Estimates, from a fitted model

Each compound, then its ML-estimated energy gap [electron-volts]
Al₀.₇Cd₀.₅₅Sb₀.₄₅S₀.₃ | 1.2
cesium aluminum zinc telluride CsAl₅Zn₄Te₁₂ | 2.4
V2Te2Pb2O11 | 2.9
zinc cobalt sulfide Zn₀.₈Co₀.₂S | 2.7
molybdenum tungsten sulfide Mo₀.₃₁W₀.₆₉S₂ | 2.0
Cd0.04Be0.96Te | 2.9
K2Pr2H6Se6O13 | 4.0
barium chromium bismuth sulfide Ba₂CrBiS₅ (Cmc2₁, #36) | 1.1
SbF₅ (P6₃/mmc, #194) | 6.4
scandium aluminum phosphide Sc₀.₃₇Al₀.₆₃P | 1.6
zirconium sodium selenide ZrNa₄Se₄ | 2.6
Gd₀.₉₇Eu₀.₀₃H₃O₃ | 5.7
Li₂MgSiSe₄ | 3.3
Zr₀.₈₇Ta₁.₁₃N₃.₀₃S₀.₁₂ | 1.8
KInSi2S6 | 3.1
BiOCl₀.₆₆Br₀.₃₄ | 3.0